# ML estimates for known or invented materials (not calculations)

Calculations on Ta₂Ga₅ in P4/mbm with ML-r2SCAN yield a ΔEf of -0.2 eV per atom.
Calculations on the Li₂PdO₂(001)/Fe₂ZnPbS₄(100) (I4̄) interface with ML-r2SCAN+rVV10 with HSE06 band edges yield a valence band lineup (film measured from the substrate) of -0.3 eV.
Calculations on the Zr–diamond(001) interface with ML-r2SCAN with HSE06 band edges (remark: this method failed a lab check) yield an n-type barrier height of 3.9 eV.
With ML-r2SCAN+rVV10, we obtain for melt-quenched amorphous Si–Zr–O–N (33 at.% Si, 1.4 at.% Zr, 59 at.% O and 6.6 at.% N) (remark: a learned potential made the glass) a formation energy per atom of -2.8 eV per atom.